Ga$_3$IrSr (space group I4mm) / ML-r2SCAN / CIE L*: 85.5